Rough figures, taken from calculations and perturbed at random

crystal & case & theory & activation energy for migration (within the (0 0 1) plane) [eV] \\
\hline
4H-SiC & interstitial Zn atom in charge state 0 & approximate r2SCAN & 0.74 \\